1. Sc$_{5}$Pb$_{3}$/Ga$_{2}$AsP(110) metal-semiconductor junction: ML-DFT-r2SCAN interface energy -0.91 J/m2
2. amorphous Fe66Si14P11B9: ML-DFT-r2SCAN (remark: a learned potential made the glass) ρ 6.70 g/cm3
3. GaP$_{0.75}$As$_{0.25}$/AlAs heterojunction, pseudomorphic on GaSb(001): ML-HSE06+SOC (remark: this method failed a lab check) band offset CBM(AlAs) − CBM(GaAs$_{0.25}$P$_{0.75}$) 0.38 eV
4. GaN/amorphous La$_{0.7}$Nb$_{0.3}$O$_{1.8}$ interface: ML-r2SCAN with hybrid band edges (remark: a learned potential made the glass; this method failed a lab check) electron injection barrier 1.59 eV
5. La$_{2}$BeO$_{4}$ in I4/mmm, tetragonal: ML-DFT-r2SCAN electron effective mass 0.58 mₑ
6. ScFeO3 in Pm: ML-r2SCAN+U and HSE06 ε$_{∞}$ 4.93
7. amorphous Al$_{0.5}$Si$_{0.31}$Hf$_{0.19}$O$_{0.7}$N$_{0.7}$: ML-r2SCAN+rVV10 (remark: a learned potential made the glass) ΔE$_{form}$ -2.23 eV per atom
8. crystalline Hf$_{3}$MoC$_{4}$/amorphous SiO$_{2}$ interface: ML-DFT-r2SCAN (remark: a learned potential made the glass) unrelaxed interfacial separation energy per unit area 1.07 J/m2
9. Fr2KCrH6 in P-3m1: ML-DFT-r2SCAN electron effective mass 0.96 mₑ
10. EuMnF$_{5}$ in C2/c, monoclinic: ML-DFT-HSE06 predicted E$_{g}$ 0.83 eV
11. Ba$_{2}$FeScO$_{6}$ in P6$_{3}$mc, hexagonal: ML-r2SCAN+U and HSE06 ε$_{∞}$ 5.51
12. Na$_{4}$Si$_{7}$P$_{13}$ in P1, triclinic: ML-DFT-r2SCAN predicted E$_{g}$ 0.42 eV